Rough figures, taken from calculations and perturbed at random

| Formula | Symmetry | System | Method | Remark | Result |
|---|---|---|---|---|---|
| β-Ga2O3 | - | C on O's site next to F on O's site | approximate HSE06 | - | binding energy at E_F = mid-gap -1.03 eV |
| polar orthorhombic HfO2 | - | Zr replacing a Hf atom paired with the Hf vacancy | approximate HSE06 | Zr_Hf–v_Hf(-4) may not be converged; Zr_Hf–v_Hf can rearrange into a lower defect; v_Hf(-4) may not be converged; v_Hf can rearrange into a lower defect | energy lowering upon pairing, Zr_Hf(0) + v_Hf(-4) → Zr_Hf–v_Hf(-4) -0.44 eV |
| diamond cubic Si | Fd-3m | nearest-neighbour pair of Sb at a site normally held by Si and Se at a site normally held by Si | approximate HSE06 | - | complex binding energy for total charge 0 0.59 eV |
| wurtzite AlN | - | nearest-neighbour configuration of B occupying one Al site and a vacancy on the Al sublattice | approximate HSE06 | B_Al–v_Al can rearrange into a lower defect; v_Al can rearrange into a lower defect | binding energy associated with B_Al(0) + v_Al(-1) → B_Al–v_Al(-1) 0.46 eV |
| wurtzite GaN | - | single Cd atom replacing Ga directly beside a single Ga vacancy | approximate HSE06 | Cd_Ga–v_Ga can rearrange into a lower defect | binding energy (attraction positive) for Cd_Ga(-1) + v_Ga(-1) → Cd_Ga–v_Ga(-2) -0.46 eV |
| α-quartz SiO2 | - | silicon vacancy beside a Ge_Si substitution | approximate HSE06 | a lower state of Ge_Si–v_Si(+1) may be missing; Ge_Si–v_Si can rearrange into a lower defect | binding energy (positive if they attract) (Fermi level at the valence band's top) 1.58 eV |
| 4H-SiC | - | vacancy on the Si site paired with an O_i interstitial | approximate HSE06 | v_Si–O_i can rearrange into a lower defect; v_Si can rearrange into a lower defect | energy gain upon v_Si(-1) + O_i(0) → v_Si–O_i(-1) 2.17 eV |
| β-Si3N4 | - | nearest-neighbor pair of germanium at a silicon site and boron replacing a silicon atom | approximate HSE06 | - | binding energy (positive if they attract) (between neutral defects) 0.04 eV |
| InGaZnO4 | P2/m | Li_Zn-V_Ga complex, an ordered alloy | approximate HSE06 | Li_Zn–v_Ga(-4) can rearrange into a lower defect; Li_Zn–v_Ga(-4) may not be converged; Li_Zn–v_Ga can rearrange into a lower defect; v_Ga can rearrange into a lower defect | binding energy of the complex formed via Li_Zn(-1) + v_Ga(-3) → Li_Zn–v_Ga(-4) -0.97 eV |
| bixbyite In2O3 | Ia-3 | Ga_In-V_In complex | approximate HSE06 | - | energy lowering upon pairing, Ga_In(0) + v_In(-1) → Ga_In–v_In(-1) 0.76 eV |
| Hf0.5Zr0.5O2 in hafnia's polar orthorhombic form, with Hf and Zr in alternate (001) planes | - | 1NN complex of the Al-on-Zr substitution with one La atom in place of a host Hf atom | approximate HSE06 | the host may rearrange around Al_Zr–La_Hf(+2); the host may rearrange around Al_Zr(+1); the host may rearrange around La_Hf(+1) | binding energy (positive if they attract) (Al_Zr(+1) + La_Hf(+1) → Al_Zr–La_Hf(+2)) 1.76 eV |
| rutile SnO2 | - | single O vacancy in the first coordination shell of Zn occupying one Sn site | approximate HSE06 | - | complex binding energy, Zn_Sn(-1) + v_O(+2) → Zn_Sn–v_O(+1) 2.31 eV |
| rutile GeO2 | - | complex of one H atom in an interstitial position and Si occupying one Ge site at nearest-neighbour separation | approximate HSE06 | - | E_B (neutral) -0.15 eV |